Rough figures, taken from calculations and perturbed at random

[approximate HSE06] crystalline InGaZnO4, with Ga and Zn ordered in rows, Li on Zn's site next to interstitial F (remark: Li_Zn–F_i(+2) can rearrange into a lower defect; Li_Zn–F_i can rearrange into a lower defect): E(+2/+1) − E_VBM = -0.09 eV